Estimated by a model fitted to DFT

Calculations on the As_O-Ta_La associate in A-type La2O3 with ML-DFT-HSE06 yield an Eb (> 0 is attractive) for As_O^{-} + Ta_La^{2+} → (As_O–Ta_La)^{+} of 1.37 eV.
With surrogate DFT-HSE06, we obtain for the C_i-Cr_i associate in GaAs an Eb (> 0 is attractive) for neutral defects of 1.35 eV.
With ML-predicted DFT-HSE06, we obtain for the Li_Zn-Cr_i associate in InGaZnO4 in P2/m (ordered alloy structure) an Eb (> 0 is attractive) for Li_Zn^{-} + Cr_i^{+} → (Li_Zn–Cr_i)^{0} of 0.84 eV.
Calculations on Al on Ge's site next to Cl on Ge's site in diamond-cubic Ge in Fd-3m with estimated DFT-HSE06 yield an Eb (> 0 is attractive) for Al_Ge^{-} + Cl_Ge^{+} → (Al_Ge–Cl_Ge)^{0} of 1.25 eV.
With ML-DFT-HSE06, we obtain for gallium on the oxygen site adjacent to interstitial vanadium in α-quartz SiO2 in P3221 an Eb (> 0 is attractive) for Ga_O^{3+} + vanadium_i^{2+} → (Ga_O–vanadium_i)^{5+} of -1.81 eV.
Calculations on the Be_Y-Hf_Y associate in cubic Y2O3 in Ia-3 with ML-DFT-HSE06 yield an Eb (> 0 is attractive) for Be_Y^{0} + Hf_Y^{+} → (Be_Y–Hf_Y)^{+} of 0.26 eV.
Calculations on the Ti_Hf-Ni_i associate in monoclinic HfO2 with surrogate DFT-HSE06 yield an Eb (> 0 is attractive) for Ti_Hf^{0} + Ni_i^{+} → (Ti_Hf–Ni_i)^{+} of 0.41 eV.
With estimated DFT-HSE06, we obtain for the N_O-Cl_i associate in bromellite (BeO) an Eb (> 0 is attractive) for neutral defects of 4.79 eV.